Estimated by a model fitted to DFT

crystal  functional  interfacial work of separation [J/m2]
P4₂/mnm TaO₂ (110) deposited on Pnma Co₂Si (101)  ML-r2SCAN+rVV10  2.16